- hexagonal NaPuO2(CO3) (P63/mmc, no. 194): ML-HSE06 with spin-orbit coupling where it matters, over all directions average electron effective mass 7.4 m₀